Machine-learning estimates, not calculations

{"formula": "hexagonal C(0001) deposited on tetragonal Ta3B2(110)", "xc": "ML-estimated r2SCAN+rVV10", "work of separation [J/m²]": 1.5}
{"formula": "tetragonal CuAu(101) deposited on tetragonal Pd4S(100)", "xc": "ML-estimated r2SCAN+rVV10", "work of separation [J/m²]": 2.9}
{"formula": "cubic HfRu(100) deposited on monoclinic Pt5Se4(001)", "xc": "ML-estimated r2SCAN+rVV10", "work of separation [J/m²]": 3.4}
{"formula": "R-3m As(0001) on Pm-3m PrHg(111)", "xc": "ML-estimated r2SCAN+rVV10", "work of separation [J/m²]": 1.8}
{"formula": "monoclinic YTaO4(001) deposited on cubic Ge(110)", "xc": "ML-estimated r2SCAN+rVV10", "work of separation [J/m²]": 0.8}
{"formula": "TiSi2(111) [Fddd] deposited on hexagonal MoC(10-10)", "xc": "ML-estimated r2SCAN+rVV10", "work of separation [J/m²]": 3.1}
{"formula": "B32 LiGa(110) deposited on tetragonal CoPt(100)", "xc": "ML-estimated r2SCAN+rVV10", "work of separation [J/m²]": 3.3}
{"formula": "tetragonal TaRu(101) deposited on cubic GeTe(100)", "xc": "ML-estimated r2SCAN+rVV10", "remark": "this method failed a lab check: work of separation", "work of separation [J/m²]": 2.5}
{"formula": "CsCl-type HoRh(111) deposited on hexagonal Ru7B3(0001)", "xc": "ML-estimated r2SCAN+rVV10", "work of separation [J/m²]": 4}
{"formula": "La(001)/Mo-terminated MoB2(0001) (rhombohedral MoB2 structure) stack", "xc": "ML-estimated r2SCAN+rVV10", "remark": "this method has passed no lab check, and failed one on pairs that react", "work of separation [J/m²]": 2.8}
{"formula": "Im-3m Li(110) on Pm-3m Cu3Au(110)", "xc": "ML-estimated r2SCAN+rVV10", "work of separation [J/m²]": 2.5}
{"formula": "rhombohedral SrNiF6(11-20) deposited on cubic CeO2(111)", "xc": "ML-estimated r2SCAN+rVV10", "work of separation [J/m²]": 1}